| formula | method | remark | φ_Bn [eV] |
|---|---|---|---|
| MoRh3 on α-Ga2O3(0001) | ML-r²SCAN with HSE06 band edges | this method failed a lab check | 1.2 |